Estimates, from a fitted model

Columns: ML-estimated energy gap [eV]; ML-estimated thermal expansion coefficient α [ppm/°C]; ML-estimated elastic modulus [GPa]; ML-estimated volume per atom [Å³]; ML-estimated thermal conductivity [W/(m K)]
Mn2Se3O8: 3.87 14.7 51 14.55 2.16
Cu(ClO3)2: 3.32 29.2 29 14.18 1.92
Na2MgS2O8: 7.60 19.7 71 12.05 1.86
Au2Cd3Cl9In3Se6: 2.32 18.4 29 26.6 0.70
Tl3CeP2S8: 2.26 15.7 36 25.7 0.63
Al4ZnSb4S: 1.43 5.7 73 27.1 6.0
MgBa3Te4 (space group F-43m): 2.62 15.7 45 38.2 1.29
O8RbScTe3 (space group P-1): 3.81 18.0 51 17.15 1.18
ZnS2(AsO5)2: 5.05 17.1 58 13.13 1.73
InBi2Se4Cl: 1.12 16.8 46 26.5 0.55
Ba3.75Ho0.25Sb3: 0.64 17.4 42 39.5 0.64
Sn2Hg3AsS4I5: 1.72 25.2 23 31.8 0.415
NaZnN: 1.43 20.0 130 12.94 7.1
Sn(ZnSe2)2: 1.77 10.0 54 25.4 2.41
Cs2PbF6: 5.32 32.6 18 20.4 1.17
Na5Ho2AlSe7: 2.65 19.3 46 25.2 0.94
Pd(SbF6)2: 2.76 22.8 34 14.13 2.08
BeSnO2: 2.54 10.8 90 13.47 7.8
Pb0.73Sn0.27S (space group Fm-3m, No. 225): 0.36 21.5 73 25.8 1.38
RbYb0.05In0.95W3O8: 1.15 8.6 170 13.17 3.86
PbBr0.2Cl0.8F: 4.50 24.9 44 20.7 0.53
Na3MoBrO4: 4.46 25.6 43 17.52 1.65
Ti0.9Co0.1O2: 2.85 7.9 220 10.95 4.26
Co2.87Ni0.13O4: 1.44 9.1 200 9.39 9.2
Rb3Ta2YbSe11: 1.31 24.5 24 29.8 0.60
V2Cr0.3W0.7O6: 0.88 8.6 230 10.33 4.31
AlBa3LaMnO8: 2.34 11.0 150 14.83 1.43
Zn0.92Hg0.08Se: 2.10 7.6 72 23.1 3.50
NdAgSe2: 1.65 13.7 63 25.1 0.92
Na2CuBS3: 2.62 22.8 35 19.61 1.35
Cs4BeGe2Br14: 2.34 38.3 14 34.9 0.430
Li3B0.8N2Br0.2: 4.15 19.2 80 10.74 4.27